These calculated values have been blurred a little, so none is exact

Within approximate DFT-HSE06, the H-Zr pair (H_i–Zr_Hf) in polar orthorhombic HfO2 (Pca2_1, No. 29) is found to have an E_bind (isolated defects minus complex) for neutral pair from neutral constituents of 0.14 eV.